Sc₈V in I4/mmm was studied in ML-r2SCAN, where its modulus of elasticity in shear equals 27.6 GPa. Within ML-r2SCAN+U, Sc₇ZnO₁₂ in P1 is found to have a modulus of elasticity in shear of 68 GPa. Within ML-r2SCAN, Ca4Ga3Fe in P-1 is found to have a modulus of elasticity in shear of 21.6 GPa. Y2Cr4Al3C3 in C2/c was studied in ML-r2SCAN, where its modulus of elasticity in shear equals 105 GPa. Within ML-r2SCAN, Au₂Pd₂Bi₂YCa₈ in R3̄ is found to have a modulus of elasticity in shear of 19.9 GPa. TlIO4·3H2O in P63mc was studied in ML-r2SCAN+rVV10, where its modulus of elasticity in shear equals 12.6 GPa. Within ML-r2SCAN, Pd₁₂Mg₃Te in P4/mmm is found to have a modulus of elasticity in shear of 41.7 GPa. Pt₂AgFe₂InSc₄ in I4̄m2 was studied in ML-r2SCAN, where its modulus of elasticity in shear equals 42.3 GPa. Within ML-LDA, Ta₃TiN₆ in P6̄m2 is found to have a modulus of elasticity in shear of 147 GPa. GaInZrMg in Pmmm was studied in ML-r2SCAN, where its modulus of elasticity in shear equals 59 GPa. Within ML-r2SCAN, La₆Mn₂Ga₂SiBi₂ in P6₃/mmc is found to have a modulus of elasticity in shear of 30.2 GPa. AlInNi₆ in P4/mmm was studied in ML-r2SCAN, where its modulus of elasticity in shear equals 82 GPa. Within ML-r2SCAN+rVV10, Hg₂BrF in P4̄2₁m is found to have a modulus of elasticity in shear of 7.5 GPa. Ti6Ni17Ge4Mo3 in I4mm was studied in ML-PBEsol, where its modulus of elasticity in shear equals 89 GPa. Mg2CoB6 in Pbam was studied in ML-r2SCAN, where its modulus of elasticity in shear equals 156 GPa. Sn₂MgLa₂ in P4/mbm was studied in ML-r2SCAN, where its modulus of elasticity in shear equals 37.3 GPa.